| Crystal | Symmetry | Theory | Conduction-band effective mass [m0] |
|---|---|---|---|
| tetragonal TlPrCu2H8 | I422, No. 97 | ML-r2SCAN | 0.51 |
| rhombohedral CsTlB2Cl8 | R-3, No. 148 | ML-r²SCAN+rVV10 | 1.62 |
| orthorhombic KMnPO4·H2O | Pmn21, No. 31 | ML-r²SCAN+U | 0.48 |
| triclinic Tl10H8N14O10 | P-1, No. 2 | ML-r²SCAN+rVV10 | 1.00 |
| ScOF | F-43m | ML-r2SCAN | 2.9 |
| triclinic AgCu2MgO2(SeO4)2 | P1, No. 1 | ML-r2SCAN | 4.0 |
| triclinic Li4P4O12·4H2O | P-1, No. 2 | ML-r2SCAN | 0.56 |
| RbNaHg2I6 | R3 | ML-r²SCAN+rVV10 | 0.44 |
| trigonal W2MoTe4Po2 | P3m1, No. 156 | ML-r²SCAN+rVV10 | 0.53 |
| monoclinic C3H5S7O5 | P21, No. 4 | ML-r²SCAN+rVV10 | 9.3 |
| monoclinic VAsO4·H2O | C2/c, No. 15 | ML-r²SCAN+U | 4.8 |
| orthorhombic Ta29AsN50 | Amm2, No. 38 | ML-r2SCAN | 0.61 |
| Ge(O2)(SO4) | Pnma | ML-r2SCAN | 0.79 |
| rhombohedral ZrHTeI | R3m, No. 160 | ML-r²SCAN+rVV10 | 0.75 |
| Ba2Si5N8 | Pmn21 | ML-r2SCAN | 1.04 |
| monoclinic CsKMgCl4 | P21/m, No. 11 | ML-r²SCAN+rVV10 | 0.43 |
| NaBeB3O6 | Pna21 | ML-r2SCAN | 0.61 |
| orthorhombic K3Ca2Cl7 | Cmc21, No. 36 | ML-r2SCAN | 0.50 |
| monoclinic AsCdSbS4 | C2/m, No. 12 | ML-r²SCAN+rVV10 | 0.40 |
| trigonal Sn3(PO4)P | P3, No. 143 | ML-r²SCAN+rVV10 | 0.54 |
| rhombohedral cesium lithium yttrium bromide | R3m, No. 160 | ML-r²SCAN+rVV10 | 2.32 |
| K4Sr3CaHf4F28 | P-1 | ML-r2SCAN | 2.38 |
| triclinic AgGaV2O7 | P-1, No. 2 | ML-r²SCAN+U | 5.1 |
| cubic CoMnRh4S8 | F-43m, No. 216 | ML-r2SCAN | 1.52 |
| rhombohedral PaNpO4 | R-3m, No. 166 | ML-r2SCAN | 4.2 |
| Ga4MoF6 | P21/c | ML-r²SCAN+U | 0.69 |
| Cs3NaZn6(CN)6S8 | Pmna | ML-r2SCAN | 1.78 |
| monoclinic Tl10H10Cl2Br6O2Cd | P21/m, No. 11 | ML-r²SCAN+rVV10 | 0.54 |
| orthorhombic Ti2BePb2O8 | Pnma, No. 62 | ML-r2SCAN | 1.37 |
| monoclinic TlSc15Ta16O64 | C2, No. 5 | ML-r2SCAN | 3.4 |
| monoclinic Na3Li3MoN4 | P21/c, No. 14 | ML-r2SCAN | 1.69 |
| Ba2ZrOSe3 | Immm | ML-r2SCAN | 0.36 |